non-crystalline Hf-Zr-O-N (cation ratio Hf:Zr = 90:10, N/(N+O) = 0.25) by ML-r²SCAN+rVV10 (remark: a learned potential made the glass) => mean cationic coordination number ⟨CN⟩ 6.18
non-crystalline InGeZnOx (In:Ge:Zn = 75:21:4) by ML-r²SCAN+rVV10 (remark: a learned potential made the glass) => mean cationic coordination number ⟨CN⟩ 5.39